About these data: all values are estimated by a machine-learned model of the named method and are neither calculated nor measured. Some random noise has been added.

We report the ML-predicted hybrid DFT (HSE06) incremental interstitial binding energy for the dopant-decorated vacancy Mg2V in diamond-cubic germanium (Fd-3m) with an interstitial Li atom attached (remark: all defects neutral) as 1.4 eV.
System: a boron–silver defect pair (B_Ge–Ag_Si) in zincblende SiGe (atomically ordered alloy); functional: ML-predicted hybrid DFT (HSE06); association energy (positive means attraction) for neutral defects: 0.2 eV.
For a single Zn4V defect in elemental silicon (Si) after capturing Nb at an interstitial site, ML-predicted hybrid DFT (HSE06) gives the capture energy (drop in energy on adding one neutral interstitial to the neutral cluster) as 2.2 eV.
The predicted interface segregation energy (lowest-energy interface site minus semiconductor bulk site) for Al at an interstitial site located at the SiGe (110)/Ca boundary (remark: an idealized interface), using ML-predicted DFT (r2SCAN), is -2.0 eV.
The ML-predicted hybrid DFT (HSE06) binding energy (positive if they attract) (between neutral defects) for the Te–Cl complex (Te_O–Cl_i) in α-SnO (P4/nmm) is about -0.1 eV.
The dopant segregation energy (positive if the dopant prefers the semiconductor interior to every interface site) obtained with ML-predicted DFT (r2SCAN) for an interstitial Zn atom sitting between the IrGe film and the Si (111) surface (remark: an idealized interface) is -2.4 eV.
For the P vacancy next to vanadium incorporated on the Ga sublattice in 3C-GaP, ML-predicted hybrid DFT (HSE06) gives the Eb (neutral pair from neutral constituents, positive if bound) as about 1.6 eV.
The ML-predicted DFT (r2SCAN) relaxed work of separation (cost per unit area of detaching the film, with the impurity on the more favourable face) for the W (110)-on-TaN-terminated ε-Fe2N-structured Ta2N (10-11) interface carrying 2/3 ML of Si (remark: not checked against measurements) is 2.8 J m-2.
Method: ML-predicted hybrid DFT (HSE06); property: binding energy (neutral defects, isolated defects minus complex); structure: the Mg_Si–Ge_Si center in diamond cubic silicon (Fd-3m); value: 0.22 eV.
Density functional theory with ML-predicted DFT (r2SCAN) puts the dopant segregation energy (best interface site relative to the semiconductor interior, negative if the interface is preferred) for Cl at an interstitial site at the plane of contact between Ca (fcc) and Si (110) (remark: an idealized interface) at -6.1 eV.
For a complex of an interstitial Sc atom and an interstitial Mo atom in Si-I, ML-predicted hybrid DFT (HSE06) gives the binding energy of the complex for neutral pair from neutral constituents (positive if bound) as about 0.7 eV.
For Mo3Si on Ge (001) with substitutional Ga at the interface (remark: an idealized interface), the interface segregation energy at the ML-predicted DFT (r2SCAN) level of theory is about -0.6 eV.
ML-predicted hybrid DFT (HSE06) binding energy of the complex for neutral defects (energy released on pairing) for N_As–Zn_Al in AlAs: about 0.64 eV.
With exchange and correlation described by ML-predicted hybrid DFT (HSE06), the E_b for neutral defects (> 0 is attractive) for a manganese–tungsten defect pair (Mn_i–W_C) in diamond (C) is about 5.1 eV.
